These calculated values have been blurred a little, so none is exact

approximate HSE run on β-Ga2O3 (C2/m), Ge on Ga's site next to Ti on Ga's site finished: complex binding energy (positive if bound) for Ge(Ga)^{•} + Ti(Ga)^{•} ⇌ (Ge(Ga)–Ti(Ga))^{••} = -0.44 eV
approximate HSE run on monoclinic HfO2, Li–C complex (Li(i)–C(O)) (remark: the host may rearrange around C_O–Li_i(+7); C_O–Li_i(+7) may not be converged; the host may rearrange around C_O(+6); C_O(+6) may not be converged) finished: complex binding energy (positive if bound) for C(O)^{••••••} + Li(i)^{•} ⇌ (C(O)–Li(i))^{•••••••} = -0.68 eV
approximate HSE run on GaP, Mg–Cd complex (Mg(Ga)–Cd(Ga)) finished: complex binding energy (positive if bound) for neutral defects = 0.07 eV
approximate r²SCAN run on SiC (P63mc), Na hopping between interstitial positions, 4H, +1 charge state finished: Em in the (0 0 1) plane = 2.57 eV
approximate HSE run on TiO2 (P42/mnm), Ag hopping between interstitial positions, rutile, +2 charge state, unpaired electrons: 1 (remark: The test that the top is a first-order saddle didn't settle) finished: migration barrier along [0 0 1] = 0.49 eV
approximate HSE run on ZnO, Li–Na complex (Li(i)–Na(Zn)) (remark: a level of Na_Zn may be missing) finished: complex binding energy (positive if bound) for neutral defects = 4.07 eV
approximate HSE run on InGaZnO4 (P2/m), interstitial F next to interstitial H, an ordered alloy (remark: F_i can rearrange into a lower defect) finished: complex binding energy (positive if bound) for F(i)′ + H(i)^{•} ⇌ (F(i)–H(i))^{×} = 1.02 eV
approximate r²SCAN run on CoSi2 (Fm-3m), Co-vacancy-assisted migration of Co-site Ag, fluorite-type finished: 3D migration barrier = 2.78 eV
approximate HSE run on h-BN, vacancy–Si complex (v(B)–Si(B)) (remark: Si_B–v_B(-3) may not be converged) finished: ε(2−/3−) − Ev = 5.69 eV
approximate HSE run on 2H-WS2, N–N complex (N(S)–N(S)) (remark: N_S–N_S(-1) has its parts in two layers; N_S–N_S(-2) has its parts in two layers) finished: ε(−/2−) − Ev = -0.07 eV
approximate HSE run on ZrSiO4 (I41/amd), P–N complex (P(Si)–N(O)) finished: complex binding energy (positive if bound) for N(O)′ + P(Si)′ ⇌ (N(O)–P(Si))′′ = 0.77 eV
approximate HSE run on CdTe, Na–Ag complex (Na(Cd)–Ag(Cd)) finished: complex binding energy (positive if bound) for Fermi energy at the valence band edge = 1.08 eV
approximate HSE run on m-ZrO2, F–C complex (F(i)–C(O)) (remark: C_O–F_i(+2) can rearrange into a lower defect; C_O–F_i(0) can rearrange into a lower defect; the host may rearrange around C_O–F_i(0); C_O–F_i can rearrange into a lower defect) finished: ε(2+/0) − Ev = 3.14 eV
approximate HSE run on α-quartz SiO2 (P3221), F on O's site next to F on O's site finished: complex binding energy (positive if bound) for F(O)^{•} + F(O)^{•} ⇌ (F(O)–F(O))^{••} = -0.87 eV
approximate HSE run on β-Si3N4 (P63/m), C on N's site next to Ge on Si's site finished: complex binding energy (positive if bound) for C(N)′ + Ge(Si)^{×} ⇌ (C(N)–Ge(Si))′ = 0.32 eV
approximate r²SCAN run on InP, C hopping between interstitial positions, +2 charge state finished: 3D migration barrier = 1.26 eV
approximate HSE run on wurtzite GaN (P63mc), As on N's site next to interstitial Ga finished: ε(3+/+) − Ev = 2.03 eV
approximate r²SCAN run on Ru, Ru-vacancy-assisted migration of Ru-site Ti finished: 3D migration barrier = 1.76 eV
approximate HSE run on GaAs, vacancy–Sn complex (v(As)–Sn(Ga)) (remark: Sn_Ga–v_As(-1) can rearrange into a lower defect; Sn_Ga–v_As can rearrange into a lower defect) finished: ε(0/−) − Ev = 0.55 eV
approximate HSE run on 2H-MoS2, vacancy–Re complex (v(Mo)–Re(Mo)) finished: ε(0/−) − Ev = 0.41 eV
approximate HSE run on alpha-quartz GeO2 (P3121), Hf–Al complex (Hf(Ge)–Al(Ge)) finished: complex binding energy (positive if bound) for neutral defects = 0.22 eV
approximate HSE run on corundum (Al2O3), vacancy–vacancy complex (v(O)–v(O)) finished: ε(0/−) − Ev = 7.43 eV
approximate HSE run on C (Fd-3m), As on C's site next to P on C's site (remark: As_C–P_C(-1) has rearranged away from the named sites; the host may rearrange around As_C–P_C(-1); As_C–P_C(-2) has rearranged away from the named sites; the host may rearrange around As_C–P_C(-2)) finished: ε(−/2−) − Ev = 5.23 eV
approximate HSE run on Si, vacancy–B complex (v(Si)–B(Si)) finished: complex binding energy (positive if bound) for Fermi energy at the valence band edge = 0.38 eV